These calculated values have been blurred a little, so none is exact.

With approximate r2SCAN meta-GGA, the binding energy (positive if they attract) (Ge_Si(0) + Si_C(0) → Ge_Si–Si_C(0)) for the germanium-silicon pair (GeSi–SiC) in 4H-SiC (P6_3mc) (remark: Ge_Si–Si_C(0) can rearrange into a lower defect) is -0.01 eV.
At the approximate r2SCAN+rVV10 with HSE06 band edges level, the electron barrier from the lower sheet into the upper for GeSe/WSe2 bilayer is 0.6 eV.
The approximate HSE06 + spin-orbit coupling prediction for the electron barrier from the first layer into the second of the ZnS0.3125Se0.5Te0.1875/ZnSSe (Se content 75%) interface grown on GaAs(001) is 0.20 eV.
Within approximate HSE06 hybrid DFT, the top of the highest hop in which the guest moves for Sn migration by the vacancy mechanism in GaN (P63mc, wurtzite, on Ga's site, paired with a vacancy of Ga, charge -2) comes to 1.43 eV.
The approximate HSE06 hybrid DFT data give the metastable transition level below conduction band (0/-1) for the phosphorus-sulfur pair (PC–SC) in diamond (C) as 1.66 eV.
We consider the carbon-hydrogen pair (C_O–H_i) in bixbyite In2O3 (remark: the host may rearrange around C_O–H_i(+5); C_O–H_i(+5) may not be converged; the host may rearrange around C_O–H_i(+3)), for which the approximate PBE0 transition level above valence band (+5/+3) is about 2.60 eV.
For the nitrogen-silicon pair (NO–SiGa) in monoclinic Ga2O3, the binding energy (positive if they attract) (N_O(-1) + Si_Ga(+1) → N_O–Si_Ga(0)) at the approximate r2SCAN meta-GGA level of theory is about 0.63 eV.
The short answer is that the approximate HSE06 hybrid DFT metastable transition level below conduction band (0/-1) for the carbon-carbon pair (CO–CO) in β-Ga2O3 is about 1.17 eV.
The binding energy (positive if they attract) (between neutral defects) that approximate HSE06 hybrid DFT assigns to the germanium-lithium pair (Ge_Si–Li_i) in α-quartz SiO2 (P3_221) is 1.31 eV.
Approximate r2SCAN meta-GGA puts the valence band offset (Si0.5Ge0.5 less Ge) for the interface of Si0.5Ge0.5 grown on (001) germanium (remark: the alloy is an ordered stand-in) at about 0.0 eV.
We report the approximate r2SCAN+rVV10 unrelaxed work of separation for 1L-SnSe in contact with AuAl2 (111) (remark: the sheet didn't stay whole) as about 0.96 J/m².
The predicted valence offset (film less substrate) for F-43m BAs(110) on Pbcm PbO(100), using approximate r2SCAN+rVV10 with HSE06 band edges, is about 0.0 eV.
Estimated migration barrier (in all three dimensions) for vacancy-mediated sodium diffusion on the zinc sublattice in zinc-blende ZnTe (F-43m, -3 charge state) (remark: The guest and the vacancy have formal charges of one sign, so they may repel, and be kept together only by the definition; In r2SCAN a form with the empty site further from the guest, or the host further rearranged, lies up to 0.2 eV below the lowest compact form) (approximate r2SCAN meta-GGA): about 0.99 eV.
Based on approximate r2SCAN meta-GGA, the segregation energy at the deepest site for Mn solute in Au at 750 K is estimated at -0.1 eV.
Approximate HSE06 hybrid DFT | the nitrogen-vacancy pair (NO–VO) in cubic Y2O3 | transition level above valence band (0/-1) | 4.9 eV
The value we adopt for the approximate HSE06 hybrid DFT transition level above valence band (0/-1) of the vacancy-vacancy pair (VC–VC) in 4H-SiC (P6_3mc) is 2.69 eV.
